# Estimates from a network trained on simulations for possibly hypothetical materials

Compound & Symmetry & Functional & Debye sound velocity v$_{D}$ [km/s] \\
\hline
Pb$_{3}$S$_{24}$Se$_{4}$SnTe$_{12}$ & Pmn2$_{1}$, no. 31 & ML-r²SCAN+rVV10 & 1.9 \\
Co$_{3}$Mo & P6$_{3}$/mmc, no. 194 & ML-r2SCAN meta-GGA & 3.9 \\
Ga$_{2}$Sc$_{3}$Y$_{4}$ & C2/m, no. 12 & ML-r2SCAN meta-GGA & 3.0 \\
Ge$_{2}$IrSr$_{4}$ & C2/m, no. 12 & ML-r2SCAN meta-GGA & 2.1 \\
Mg$_{4}$Rh$_{5}$Ti & P4/mmm, no. 123 & ML-r2SCAN meta-GGA & 3.4 \\
GaGe$_{4}$Ni$_{3}$Sr$_{2}$ & P$\bar{4}$m2, no. 115 & ML-r2SCAN meta-GGA & 2.9 \\
Sc3Zr3MnBi2 & P-62m & ML-r2SCAN meta-GGA & 2.7 \\
Al$_{3}$Nb$_{4}$Rh$_{2}$Tc$_{4}$U$_{2}$ & Pmm2, no. 25 & ML-r2SCAN meta-GGA & 3.3 \\
CaCu$_{3}$Te$_{2}$ & C2/m, no. 12 & ML-r2SCAN meta-GGA & 1.8 \\
BaP2TeO8 & R32 & ML-r2SCAN meta-GGA & 3.0 \\
AcPdTl & Pmmm, no. 47 & ML-r2SCAN meta-GGA & 1.6 \\
BiLaO$_{6}$RuZn & Pc, no. 7 & ML-r²SCAN+U & 2.7 \\
Ta2CaC & R3m & ML-r2SCAN meta-GGA & 2.7 \\
Cu$_{2}$Ni$_{7}$ & Pmc2$_{1}$, no. 26 & ML-r2SCAN meta-GGA & 3.4 \\
HfPd$_{2}$Te & Cmcm, no. 63 & ML-r2SCAN meta-GGA & 1.8 \\
As$_{3}$Be$_{4}$Ge$_{4}$NP$_{4}$ & I2$_{1}$2$_{1}$2$_{1}$, no. 24 & ML-r2SCAN meta-GGA & 4.6 \\